## calcium selenide in Pm-3m
ML-HSE results
ε∞: 6.3

## YTaCu in Cmcm, (021)-oriented surface
ML-r²SCAN results
surface energy γ: 1.6 J/m2

## CsNO3 in R3m, (11-20) surface, from the bulk band edges
ML-r²SCAN results
ionisation energy: 6.3 eV

## Ir2W2P in Cmcm
ML-r²SCAN results
G-modulus: 137 GPa

## rubidium tetracyanoplatinate(II) in I4/mcm, (100)-oriented surface
ML-r²SCAN results
surface energy γ: 0.1 J/m2

## Li2SrGeTe4 in I-42m
ML-r²SCAN results
estimated bandgap: 0.4 eV

## SrPdSb in I41md, neutral Pd vacancy, Pd-rich
ML-r²SCAN results
energy of formation: 1.1 eV

## BaRuCu4 in Pmma
ML-r²SCAN results
plasma energy ħω_p: 3.2 eV